A fitted model's guesses (not calculations)

Task: estimate the ML-r2SCAN result for the (001) surface plane of RbCaSb (P4/nmm).
Answer: surface energy σ 0.2 J m⁻²

Task: estimate the ML-r2SCAN+rVV10 with HSE06 band edges result for HgCdTe2(112) [zincblende (110)]/Rb2CaH4(001).
Answer: valence band lineup (film measured from the substrate) 1.2 eV

Q: What does ML-r2SCAN+rVV10 give for LiTl2BiBr6 (R3)?
A: The hole eff. mass is 2.0 m0.

Task: estimate the ML-r2SCAN with hybrid band edges result for the amorphous Mg0.7Hf0.3O1.3–AlGaAs2 interface (remark: a learned potential made the glass; this method failed a lab check).
Answer: CBO (insulator minus the semiconductor) 1.1 eV

Task: estimate the ML-r2SCAN+rVV10 with HSE06 band edges result for Cu(100)/monolayer PdSe2 (remark: this method failed a lab check).
Answer: Schottky barrier to the conduction band 0.9 eV

Task: estimate the ML-r2SCAN+U+rVV10 result for NH4MgPO4·H2O (Pmn21).
Answer: hole eff. mass 9 m0

Q: What does ML-r2SCAN give for BaPb3In2Nb2O12 (Ibam)?
A: The G-modulus is 72 GPa.

Task: estimate the ML-r2SCAN result for the oxygen–tellurium anti-site defect pair in lanthanum oxytelluride (R3) (charge: 0).
Answer: close anti-site pair energy 4.1 eV

Q: What does ML-r2SCAN+rVV10 with HSE06 band edges give for Sn on Mg's site in MgHgZn2Se4 (I-42m) (in the growth that favours it most) (remark: further charges may be stable)?
A: The ΔH_f (E_F = E_VBM + E_g/2) is 0.7 eV.

Task: estimate the ML-r2SCAN+rVV10 with HSE06 band edges result for a lanthanum-on-barium substitution in BaB2Se4 (Cc) (remark: further charges may be stable).
Answer: (-/0) thermodynamic transition level above the valence band edge 2.5 eV

Q: What does ML-r2SCAN, from the Fermi surface give for Mg16Ga32Sn7Bi (Pnma)?
A: The mean free-carrier plasma frequency ω_pl is 3.6 eV.

Q: What does an ML model of the study of a defect (r2SCAN+rVV10, against HSE06's band edges) give for Gd on La's site in LaMg3Sb3 (R-3) (remark: further charges may be stable)?
A: The energy of formation of the defect with the Fermi energy at the gap centre, in the growth limit that favours it is -0.1 eV.

Q: What does ML-r2SCAN give for In and Pd on each other's sites in Ba3Sr4In2Ga5Pd4 (I-4) (charge: 0)?
A: The close anti-site pair energy is 0.5 eV.

Q: What does ML-r2SCAN+rVV10 give for Cs18H3SeI4Cl9 (Cmmm)?
A: The m_e* is 0.6 m0.

Task: estimate the ML-r2SCAN result for Sr2MgCu (Amm2).
Answer: E_f 0.0 eV atom⁻¹

Q: What does ML-HSE06 on a learned potential's paths give for scandium interstitial migration in ScSb3Te6 (R-3m) (ion charge: 3, path: the easiest)?
A: The migration energy is 1.0 eV.

Task: estimate the ML-r2SCAN+U result for Ca2BeWO6 (R-3).
Answer: E_f -2.9 eV atom⁻¹

Q: What does ML-r2SCAN+rVV10 give for Fd-3m C(100) on P2/c ScNbO4(010) (remark: this method failed a lab check)?
A: The W_sep is 2.4 J m⁻².

Task: estimate the ML-r2SCAN+rVV10 with HSE06 band edges result for NiAl(110) in contact with YAlO3(001).
Answer: Schottky barrier to the conduction band 3.3 eV

Task: estimate the ML-r2SCAN result for cesium perchlorate (P4/nmm).
Answer: K_0 16 GPa

Task: estimate the ML-r2SCAN result for Cd2Zn2AsSeSBr (Pc).
Answer: electronic contribution to the dielectric constant from r2SCAN 6.1

Q: What does ML-r2SCAN and r2SCAN+rVV10 give for Sr4BiAsO (I4mm)?
A: The ε_s is 19.

Q: What does ML-r2SCAN with HSE06's shift give for glassy zinc tellurium oxide (Zn0.81Te0.19O1.19) (remark: a learned potential made the glass; this method failed a lab check)?
A: The estimated band gap energy by the Tauc method is 2.8 eV.

Q: What does ML-r2SCAN+rVV10 give for a NdZn(110)/Ba2PCl(10-14) stack (remark: this method failed a lab check)?
A: The W_sep is 1.0 J m⁻².